Estimated by a model fitted to DFT

AlN (P63mc), P(i) in the +1 charge state, wurtzite
functional: ML-r2SCAN
migration barrier: 1.24 eV

ZrO2 (P21/c), migration of interstitial arsenic, monoclinic, charge +1
functional: ML-r2SCAN
long-range migration barrier: 2.73 eV